{"compound": "monoclinic TiLa₂O₅", "space_group": "C2/c", "method": "ML-r²SCAN", "strongest infrared line's intensity [km/mol]": 1323}
{"compound": "K2Mn(SeO4)F3", "space_group": "P21/c", "method": "ML-r2SCAN+U shifted to the HSE06 gap", "refractive index at 589 nm": 1.6}
{"compound": "tetragonal NH₄TlF₄", "space_group": "I4₁/a", "method": "ML-r2SCAN+rVV10", "bulk over shear modulus": 3.6}
{"compound": "monoclinic Ru₉NbTi₃TaY₄", "space_group": "P2₁", "method": "ML-r²SCAN", "elastic constant (C13) [GPa]": 108}